Task: estimate the ML-HSE06 + SOC result for InAs/In0.4375Al0.375Ga0.1875As on InP(001) (remark: this method failed a lab check).
Answer: barrier height for electrons going from the first layer to the second layer 0.6 eV

Task: estimate the ML-HSE06 + SOC result for the interface of Al<sub>x</sub>Ga<sub>1−x</sub>N (x = 0.8125) with Mg<sub>0.0625</sub>Cd<sub>0.25</sub>Zn<sub>0.6875</sub>O grown on Al<sub>0.1875</sub>Ga<sub>0.8125</sub>N(0001) (remark: this method failed a lab check).
Answer: barrier height for electrons going from the first layer to the second layer -1.6 eV